Surrogate-model predictions

Q: What does surrogate HSE06 give for a Ta_Ga substitution beside Mn at a Ga site in wurtzite GaN?
A: The binding energy (positive if they attract) (Fermi level at the conduction band's bottom) is 0.67 eV.

Q: What does estimated HSE06 give for substitutional Te on the S site with Be at an interstitial site as its nearest neighbour in bulk 2H-WS2?
A: The reaction energy gain for Te_S(0) + Be_i(+2) → Te_S–Be_i(+2) is -0.05 eV.

Task: estimate the ML-HSE06 result for Ba at a Ti site paired with a Cu atom at an interstitial site in anatase TiO2 [I41/amd].
Answer: binding energy (positive if they attract) (Ba_Ti(-2) + Cu_i(+1) → Ba_Ti–Cu_i(-1)) 0.29 eV

Q: What does ML-HSE06 give for Mg on Si's site next to Si on C's site in 4H-SiC?
A: The binding energy of the complex formed via Mg_Si(+1) + Si_C(+1) → Mg_Si–Si_C(+2) is 2.65 eV.

Q: What does ML-estimated HSE06 give for the 1NN complex of a single F atom replacing Te with substitutional Cl on the Te site in zinc-blende CdTe?
A: The binding energy of the pair in charge state +2 is 0.1 eV.

Q: What does ML-predicted HSE06 give for B occupying one N site next to substitutional Lu on the B site in bulk hexagonal BN?
A: The binding energy (positive if they attract) (between neutral defects) is 1.42 eV.

Q: What does ML-HSE06 give for the Cl_O-Si_O complex in corundum (Al2O3)?
A: The energy released by the reaction Cl_O(+1) + Si_O(-1) → Cl_O–Si_O(0) is 1.02 eV.

Task: estimate the ML-HSE06 result for the nearest-neighbour pair of an extra C atom between lattice sites and substitutional Co on the Si site in silicon.
Answer: binding energy (positive if they attract) (between neutral defects) 1.37 eV